# Values estimated by a neural network for materials that may not exist

Formula & Symmetry & System & Functional & Remark & Result \\
\hline
rubidium niobate (RbNbO$_{3}$) & P1, triclinic & - & ML-r2SCAN & without LO-TO splitting & top zone-centre optical mode 860 cm-1 \\
AuFeP & P4/nmm, tetragonal & - & ML-r2SCAN & - & ΔE$_{f}$ -0.15 eV/atom \\
Hf$_{2}$Sc$_{3}$Sn$_{3}$(031) & Pnma, orthorhombic & - & ML-r2SCAN & - & surface energy σ 1.38 J m⁻² \\
CuPd(110) on Ti-ended Ti2SC(0001) (211 MAX structure) & - & - & ML-r2SCAN+rVV10 & this method failed a lab check & work of separation (WoS) 4.65 J m⁻² \\
Pnma FeB(110) on R-3 CaPtF6(01-12) & - & - & ML-r2SCAN+rVV10 with HSE06 band edges & this method failed a lab check & n-SBH 1.30 eV \\
amorphous Al$_{2}$O$_{3}$/Nb$_{2}$O$_{5}$-doped HfO$_{2}$ (18.9 mol% Al$_{2}$O$_{3}$ and 3 mol% Nb$_{2}$O$_{5}$) & - & - & ML-r2SCAN+rVV10 & a learned potential made the glass & formation energy relative to the pure elements -3.54 eV/atom \\
GaAs$_{1-x}$Sb$_{x}$ (x = 0.3125)/AlAs interface on a (110) InAs substrate & - & - & ML-HSE06 + SOC & this method failed a lab check & valence band discontinuity ΔE$_{v}$ (positive if higher in GaAs$_{0.6875}$Sb$_{0.3125}$) 0.68 eV \\
Li2Ca8O9 & R-3m & (10-14) surface, from the bulk band edges & ML-HSE06 & - & ionisation energy 4.93 eV \\
a-Si$_{0.58}$Ti$_{0.42}$O$_{2}$ & - & - & ML-HSE06 & a learned potential made the glass & predicted gap with tail states 4.59 eV \\
B$_{6}$C$_{2}$F$_{12}$ & R-3, rhombohedral & B-site Hf (HfB) & ML-HSE06 & further charges may be stable & ε(+/0) − E$_{v}$ 5.28 eV \\
HgMgS$_{2}$(010) & Cm, monoclinic & - & ML-r2SCAN & - & surface energy σ 0.41 J m⁻² \\
phosphorus (P) & Cmce, orthorhombic & isolated W solute atom & ML-r2SCAN+rVV10 & - & enthalpy of dissolution of the solute from its elemental form 1.49 eV \\
a-As$_{22}$Te$_{45}$Zr$_{33}$ & - & - & ML-r2SCAN+rVV10 & a learned potential made the glass & formation energy relative to the pure elements -0.59 eV/atom \\
AlO$_{6}$Pb$_{2}$Sb & P2$_{1}$3, cubic & temp. 300 K & ML-r2SCAN & - & lattice thermal conductivity κ$_{pure}$ of isotopically pure material 1.53 W/(m K) \\
Ge$_{3}$K$_{8}$O$_{13}$W & P2$_{1}$/c, monoclinic & - & ML-r2SCAN+U & without LO-TO splitting & top zone-centre optical mode 881 cm-1 \\
LiSe$_{2}$Si & P-1, triclinic & antisite Se on the Si sublattice (SeSi) & ML-HSE06 & further charges may be stable & ε(+/0) − E$_{v}$ 0.64 eV \\